compound  symmetry  system  method  remark  result
molybdenum disilicide (101)/MgB9N(0001) interface  -  -  ML-r2SCAN+rVV10  this method failed a lab check  work of separation 3.00 J/m2
Ba3Re gate on a-HfSiO4  -  -  ML-r²SCAN  a learned potential made the glass  unrelaxed W_sep 2.48 J/m2
GeLiMgO6Os  Pnn2, no. 34  at 300 kelvin  ML-r²SCAN  -  lattice thermal conductivity without isotope scattering 6.1 W/(m·K)
film of RhSn2 on 4H-SiC(0001)  -  -  ML-r²SCAN  -  interface energy E_int 1.48 J/m2
KO6Rb2Tb3  Cm, no. 8  -  ML-r2SCANh  without LO-TO splitting  maximum zone-center phonon frequency (no LO-TO splitting) 535 1/cm
CaIn10O16  R3m, no. 160  In and Ca on each other's sites, charge: 0  ML-r²SCAN  -  energy required to interchange two atoms on nearby lattice sites 0.03 eV
CuMnAs(001)/zinc silicon nitride (100) interface  -  -  ML-r2SCAN+rVV10 with HSE06 band edges  this method failed a lab check  Schottky barrier to the conduction band 2.46 eV
Ce3La2N6  C2/m, no. 12  -  ML-r²SCAN  without LO-TO splitting  maximum zone-center phonon frequency (no LO-TO splitting) 545 1/cm
Se in Cu at 650 K  -  -  ML-r²SCAN  -  Gibbs energy of GB segregation -0.81 eV
non-crystalline magnesium-gallium-antimony-selenium (25 at.% Mg, 9 at.% Ga, 13 at.% Sb and 53 at.% Se)  -  -  ML-r2SCAN+rVV10  a learned potential made the glass  formation energy -0.78 eV atom⁻¹
S5SrY2Zn  I4/mcm, no. 140  -  ML-HSE  -  predicted Eg 2.17 eV
film of indium bismuthide on gallium nitride (0001)  -  -  ML-r²SCAN  -  interface energy E_int 1.35 J/m2
As3Ba2Pt4Zn  P-4m2, no. 115  -  ML-r²SCAN  -  free-carrier plasma frequency 3.84 eV
magnesium(0001)/palladium silicide (10−11)  -  -  ML-r2SCAN+rVV10  this method failed a lab check  work of separation 2.18 J/m2
Zn0.5Mg0.5Se0.75Te0.25/In0.375Al0.3125Ga0.3125As interface, (001) orientation, at the in-plane lattice constant of ZnS0.4375Te0.5625  -  -  ML-HSE06 with spin–orbit coupling  this method failed a lab check  conduction-band offset (In0.375Al0.3125Ga0.3125As minus Zn0.5Mg0.5Se0.75Te0.25) -0.42 eV
MgCd3Se4  P-43m  Cd and Mg on each other's sites, charge: 0  ML-r2SCAN+rVV10  -  energy required to interchange two atoms on nearby lattice sites 0.00 eV